Rough figures, taken from calculations and perturbed at random.

Note on scandium substituted for aluminum or gallium at the interface between Al₀.₅Ga₀.₅As and the GaAs(001) substrate (incorporated dose: 1.56x10^14 at/cm2): ΔE (substituting for Ga in bulk GaAs, relative to the main interface site) with approximate HSE06 hybrid DFT is about 0.11 eV.
Approximate r2SCAN meta-GGA puts the site energy w.r.t. the main interface site (substitutional, 1st Ge atomic layer) for GaAs on Ge(110) with Te incorporated on Ge sites at the interface (incorporated dose: 1.46x10^14 at/cm2) at -0.07 eV.
The approximate HSE06 hybrid DFT result for the E_rel of an interstitial in bulk Si vs. the main interface site of Cu (interstitial) at the boundary between the Si₀.₅Ge₀.₅ layer and the underlying Si(110) (incorporated dose: 1.19x10^14 at/cm2) (remark: the alloy is an ordered stand-in) is 0.03 eV.
We consider Al in place of Ge or Si at the interface of Si0.5Ge0.5 on Si(110) (1.19×10¹⁴ per cm²) (remark: the alloy is an ordered stand-in), for which the approximate HSE06 hybrid DFT ΔE (substituting for Ge in Si₀.₅Ge₀.₅ atomic layer 2, relative to the main interface site) is -0.1 eV.
The approximate r2SCAN meta-GGA data give the ΔE (substituting for Ge in Si₀.₇₅Ge₀.₂₅ atomic layer 2, relative to the main interface site) for Ga replacing Ge or Si at the interface between Si₀.₇₅Ge₀.₂₅ and the Si(110) substrate (incorporated dose: 1.19x10^14 at/cm2) (remark: the alloy is an ordered stand-in) as about 0.05 eV.
Estimated ΔE (substituting for Ge in Si₀.₂₅Ge₀.₇₅ atomic layer 2, relative to the main interface site) for Ge on (001)-oriented Si₀.₂₅Ge₀.₇₅ with Sb occupying Ge or Si lattice sites at the interface (incorporated dose: 1.59x10^14 at/cm2) (remark: the alloy is an ordered stand-in) (approximate HSE06 hybrid DFT): 0.04 eV.
Within approximate HSE06 hybrid DFT, the ΔE (substituting for Si in Si atomic layer 3, relative to the main interface site) for C in place of Ge or Si at the interface of Ge on Si(001) (1.69×10¹⁴ per cm²) comes to about 0.0 eV.
Here the energy of the In-site substitutional defect in the first atomic layer on the InP side, relative to the primary interface site for B in place of Al or In at the interface of In0.5Al0.5As on InP(001) (1.43×10¹⁴ per cm²) is given by approximate HSE06 hybrid DFT as 0.0 eV.
With the approximate r2SCAN meta-GGA functional, the relative energy of an interstitial in the bulk of InAs (main interface site as zero) for the InAs/GaSb(001) heterojunction with an interfacial Cu interstitial (incorporated dose: 1.33x10^14 at/cm2) works out to -0.04 eV.
